Estimated by a model fitted to DFT

{"compound": "P3121 AlPO4 (10-10)/Fm-3m ZrO2 (110)", "method": "ML-r²SCAN+rVV10", "work of separation W_sep [J m⁻²]": 1.28}
{"compound": "Fm-3m BaS (100)/Fm-3m KI (100)", "method": "ML-r²SCAN+rVV10", "work of separation W_sep [J m⁻²]": 0.23}
{"compound": "Pnma HfSi (001)/C2/c Nb2O5 (111)", "method": "ML-r²SCAN+rVV10", "remark": "this method failed a lab check: work of separation", "work of separation W_sep [J m⁻²]": 1.76}
{"compound": "P63/mmc Tc(10-11) on P6/mmm VB2(10-11)", "method": "ML-r²SCAN+rVV10", "work of separation W_sep [J m⁻²]": 4.61}
{"compound": "Ca (001)/SrO (110)", "method": "ML-r²SCAN+rVV10", "remark": "this method failed a lab check: a work of adhesion's change between two substrates", "work of separation W_sep [J m⁻²]": 1.29}
{"compound": "I4/mcm Hf2Ge (112)/Fm-3m Rh (110)", "method": "ML-r²SCAN+rVV10", "work of separation W_sep [J m⁻²]": 5.34}
{"compound": "Pm-3m TbMg (110)/Fm-3m ZrN (100)", "method": "ML-r²SCAN+rVV10", "work of separation W_sep [J m⁻²]": 1.93}
{"compound": "Im-3m Ra (110)/Cmcm ZrSi2 (010)", "method": "ML-r²SCAN+rVV10", "work of separation W_sep [J m⁻²]": 1.93}